At the ML-r²SCAN level, amorphous aluminum yttrium oxide (Y/(Al+Y) = 0.17) (remark: a learned potential made the glass) shows a zero-frequency dielectric constant of 10.
According to ML-r²SCAN, amorphous Si58Mg38Sn4 oxide (remark: a learned potential made the glass) has a zero-frequency dielectric constant of 6.5.
According to ML-r²SCAN, a-Ta-La-O-N (cation ratio Ta:La = 95:5, N/(N+O) = 0.65) (remark: a learned potential made the glass) has a zero-frequency dielectric constant of 27.
At the ML-r²SCAN level, a-Al0.59Mg0.2La0.13Nb0.08Ox (remark: a learned potential made the glass) shows a zero-frequency dielectric constant of 12.
At the ML-r²SCAN level, amorphous Hf58Lu42 oxynitride with 29% N (remark: a learned potential made the glass) shows a zero-frequency dielectric constant of 20.
At the ML-r²SCAN level, amorphous Te83Bi17 oxide (remark: a learned potential made the glass) shows a zero-frequency dielectric constant of 24.
At the ML-r²SCAN level, a-Zr–C–H (14 at.% Zr, 31 at.% C and 55 at.% H, density 2.255 g/cm³) (remark: a learned potential made the glass) shows a zero-frequency dielectric constant of 13.
According to ML-r²SCAN, a-Hf0.48Zr0.35Pb0.17Ox (remark: a learned potential made the glass) has a zero-frequency dielectric constant of 22.
According to ML-r²SCAN, a-Ge–Si–Te (7 at.% Ge, 41 at.% Si and 52 at.% Te) (remark: a learned potential made the glass) has a zero-frequency dielectric constant of 12.
At the ML-r²SCAN level, amorphous Hf65Ge28Ti7 oxide (remark: a learned potential made the glass) shows a zero-frequency dielectric constant of 16.
At the ML-r²SCAN level, amorphous Ni45Si39Ti11Hf5 oxide (remark: a learned potential made the glass) shows a zero-frequency dielectric constant of 9.
At the ML-r²SCAN level, a-Si0.75B0.17Ca0.08Ox (remark: a learned potential made the glass) shows a zero-frequency dielectric constant of 4.4.
At the ML-r²SCAN level, a-In-Ta-O-N (cation ratio In:Ta = 61:39, N/(N+O) = 0.26) (remark: a learned potential made the glass) shows a zero-frequency dielectric constant of 22.
According to ML-r²SCAN, a-Te0.39Bi0.32Zr0.23Sr0.06Ox (remark: a learned potential made the glass) has a zero-frequency dielectric constant of 21.
According to ML-r²SCAN, a-Ta0.61Si0.34Ga0.05Ox (remark: a learned potential made the glass) has a zero-frequency dielectric constant of 11.
According to ML-r²SCAN, amorphous Fe51Sr49 oxynitride with 31% N (remark: a learned potential made the glass) has a zero-frequency dielectric constant of 14.
At the ML-r²SCAN level, amorphous Ni53Ti26As21 oxide (remark: a learned potential made the glass) shows a zero-frequency dielectric constant of 15.
At the ML-r²SCAN level, amorphous As37Se44S19 (remark: a learned potential made the glass) shows a zero-frequency dielectric constant of 10.
According to ML-r²SCAN, amorphous Si94Ca6 oxynitride with 22% N (remark: a learned potential made the glass) has a zero-frequency dielectric constant of 5.3.
According to ML-r²SCAN, a-In0.51Sn0.25Mg0.14Ge0.1Ox (remark: a learned potential made the glass) has a zero-frequency dielectric constant of 14.
At the ML-r²SCAN level, amorphous Si71Nb26In3 oxynitride with 15% N (remark: a learned potential made the glass) shows a zero-frequency dielectric constant of 7.4.
According to ML-r²SCAN, a-In–Ge–Te (5 at.% In, 11 at.% Ge and 84 at.% Te) (remark: a learned potential made the glass) has a zero-frequency dielectric constant of 33.
At the ML-r²SCAN level, amorphous Al69Hf31 oxynitride with 15% N (remark: a learned potential made the glass) shows a zero-frequency dielectric constant of 13.
According to ML-r²SCAN, a-Si-Al-O-N (cation ratio Si:Al = 91:9, N/(N+O) = 0.71) (remark: a learned potential made the glass) has a zero-frequency dielectric constant of 8.
At the ML-r²SCAN level, amorphous Ti62Ag38 oxide (remark: a learned potential made the glass) shows a zero-frequency dielectric constant of 28.
According to ML-r²SCAN, a-Mg–In–Se (27 at.% Mg, 21 at.% In and 52 at.% Se) (remark: a learned potential made the glass) has a zero-frequency dielectric constant of 14.
At the ML-r²SCAN level, a-La0.36Ti0.23Sr0.21Zr0.2Ox (remark: a learned potential made the glass) shows a zero-frequency dielectric constant of 21.
According to ML-r²SCAN, amorphous hafnium titanium zirconium silicon oxide (Ti/(Hf+Ti+Zr+Si) = 0.22, Zr/(Hf+Ti+Zr+Si) = 0.13, Si/(Hf+Ti+Zr+Si) = 0.11) (remark: a learned potential made the glass) has a zero-frequency dielectric constant of 19.
According to ML-r²SCAN, a-MgHfOx (Mg:Hf = 83:17) (remark: a learned potential made the glass) has a zero-frequency dielectric constant of 12.
According to ML-r²SCAN, amorphous Si81Co19 oxide (remark: a learned potential made the glass) has a zero-frequency dielectric constant of 4.5.
At the ML-r²SCAN level, a-Bi0.62Ge0.38Ox (remark: a learned potential made the glass) shows a zero-frequency dielectric constant of 20.
According to ML-r²SCAN, amorphous Ir86Zr9Mg5 oxynitride with 28% N (remark: a learned potential made the glass) has a zero-frequency dielectric constant of 18.